SnBa$_2$Te$_3$ [P-3m1]
functional: ML-r2SCAN and HSE06
optical permittivity ε$_{opt}$: 7.99

LiYAlVN4 [P1]
functional: ML-DFT-r2SCAN
electronic dielectric permittivity ε$_{el}$ (r2SCAN meta-GGA): 6.12

Cd2Co2P4Se7O7 [Pca21]
functional: ML-r2SCAN+U and HSE06
optical permittivity ε$_{opt}$: 4.27

HgTlSbS$_3$ [C2/c]
functional: ML-r2SCAN and r2SCAN+rVV10
optical permittivity ε$_{opt}$: 8.3

Ta$_2$Te$_2$Se$_2$O$_{13}$ [Pc]
functional: ML-DFT-r2SCAN
electronic dielectric permittivity ε$_{el}$ (r2SCAN meta-GGA): 4.18

double perovskite OsLa$_2$LiO$_6$
functional: ML-r2SCAN and HSE06
optical permittivity ε$_{opt}$: 4.72

CuAgKPO$_4$ [P-1]
functional: ML-DFT-r2SCAN
electronic dielectric permittivity ε$_{el}$ (r2SCAN meta-GGA): 3.34

TiLi$_2$GeSe$_5$ [P4/nmm]
functional: ML-DFT-r2SCAN
optical permittivity ε$_{opt}$: 8.1

CdTeO$_2$F$_2$ [I4$_1$md]
functional: ML-DFT-r2SCAN
optical permittivity ε$_{opt}$: 3.27

SnCo$_2$Y$_2$Te$_2$S$_4$O$_{22}$ [Pc]
functional: ML-r2SCAN+U and HSE06
optical permittivity ε$_{opt}$: 3.11

U(P2S6)2 [I41/a]
functional: ML-DFT-HSE06
optical permittivity ε$_{opt}$: 4.58

CoAsTe [P2$_1$3]
functional: ML-DFT-r2SCAN
electronic dielectric permittivity ε$_{el}$ (r2SCAN meta-GGA): 24.3